Learned estimates of DFT results for possibly hypothetical materials (not first-principles results).

[ML-RPBE] Ta2As in P-62m, (11-21) surface: Ead of H using RPBE = -0.97 eV
[an ML model of the study of adsorption in HSE06 (starting from r2SCAN's structures)] HfFe₂B₂ in No. 139, (001) surface plane: DFT-HSE06 adsorption energy of atomic hydrogen = -0.88 eV
[ML-DFT (r2SCAN)] ErRu2SnC in Cmcm, (112) surface: r2SCAN Ead(CO) = -2.56 eV
[ML-RPBE] Ru₂MnSn in No. 225, (110) surface plane: Ead of H using RPBE = -0.63 eV
[ML-RPBE] Ta₅Ge in No. 52, (101) surface plane: Ead of H using RPBE = -0.90 eV
[ML-RPBE] Sr2B2O5 in Ima2, (010) surface: Ead of H using RPBE = 1.00 eV
[ML-RPBE] Ca₃RuInP₄ in No. 31, (010) surface plane: Ead of O using RPBE = -0.50 eV
[an ML model of the study of adsorption in HSE06+D4 (starting from r2SCAN's structures)] V₃Sb₇ in No. 229, (111) surface plane: energy change on chlorine adsorption using the HSE06 hybrid functional with Grimme's D4 dispersion = -1.13 eV
[ML-RPBE] Sr3GeN in P21, (20-1) surface: Ead of N using RPBE = -0.09 eV
[ML-RPBE] NiRh₂Pt in No. 99, (103) surface plane: Ead of H using RPBE = -0.43 eV
[an ML model of the study of adsorption in HSE06+D4 (starting from r2SCAN's structures)] Sr2IrB in R3m, (20-25) surface: energy change on hydrogen adsorption using the HSE06 hybrid functional with Grimme's D4 dispersion = -0.85 eV
[ML-RPBE] Pt₃Te in No. 139, (114) surface plane: Ead of H using RPBE = -0.24 eV
[ML-RPBE] Ti₂MnIr₃ in No. 194, (0001) surface plane: Ead of N using RPBE = -0.97 eV
[ML-DFT (r2SCAN)] La2Pd6Al in P-3m1, (12-31) surface: r²SCAN ΔE_ads(F) = -2.07 eV
[ML-RPBE] NiRhGa in Pnma, (210) surface: Ead of O using RPBE = 0.50 eV
[an ML model of the study of adsorption in HSE06 (starting from r2SCAN+rVV10's structures)] Ag4SbS5 in I4/m, (121) surface: DFT-HSE06 adsorption energy of atomic oxygen = 1.88 eV
[ML-RPBE] Cu2GeS3 in Imm2, (010) surface: CO adsorption energy using the revised PBE functional of Hammer, Hansen and Nørskov = -0.52 eV
[ML-RPBE] Ti₆TaCr₇S₂₆ in No. 147, (0001) surface plane: Ead of H using RPBE = -0.34 eV
[an ML model of the study of adsorption in HSE06+D4 (starting from r2SCAN's structures)] NbFe₂CuO₆ in No. 51, (211) surface plane: energy change on hydrogen adsorption using the HSE06 hybrid functional with Grimme's D4 dispersion = -0.89 eV
[ML-RPBE] Ta₂N in No. 162, (11-21) surface plane: Ead of O using RPBE = -2.46 eV
[ML-RPBE] Sc2Mo7C9 in P-6m2, (10-13) surface: Ead of C using RPBE = 1.37 eV
[ML-RPBE] Nb₂MgAl₃ in No. 189, (10-11) surface plane: CO adsorption energy using the revised PBE functional of Hammer, Hansen and Nørskov = -1.82 eV
[ML-RPBE] Ir₂Ni₉ in No. 63, (010) surface plane: Ead of C using RPBE = 1.85 eV
[an ML model of the study of adsorption in HSE06 (starting from r2SCAN's structures)] Cu₃GeN₆ in No. 139, (211) surface plane: adsorption energy E_ads of CO calculated with the HSE06 hybrid functional = -0.72 eV
[ML-DFT (r2SCAN)] TaRh in Pmma, (001) surface: r2SCAN Ead(OH) = -1.47 eV
[an ML model of the study of adsorption in HSE06+D4 (starting from r2SCAN's structures)] TaSbS₄ in No. 52, (010) surface plane: energy change on sulfur adsorption using the HSE06 hybrid functional with Grimme's D4 dispersion = 0.87 eV
[ML-RPBE] LiTi7Re4B3C8 in R-3m, (0001) surface: Ead of O using RPBE = 0.47 eV
[an ML model of the study of adsorption in HSE06 (starting from r2SCAN's structures)] ZrTaC₂ in No. 166, (01-18) surface plane: adsorption energy E_ads of CO calculated with the HSE06 hybrid functional = -0.82 eV
[ML-RPBE] Tm₄NiPd₄Rh₃ in No. 74, (001) surface plane: Ead of H using RPBE = -0.59 eV
[ML-DFT (r2SCAN)] WMg in No. 123, (101) surface plane: r²SCAN ΔE_ads(H) = -0.94 eV
[ML-BEEF-vdW, on RPBE's structures] Sc₃MnGe₄Te₆Pb₂ in No. 216, (100) surface plane: adsorption energy ΔE_O calculated with the BEEF-vdW functional = -0.36 eV
[an ML model of the study of adsorption in HSE06+D4 (starting from r2SCAN+rVV10's structures)] CaFeIn in C2, (101) surface: energy change on sulfur adsorption using the HSE06 hybrid functional with Grimme's D4 dispersion = -2.76 eV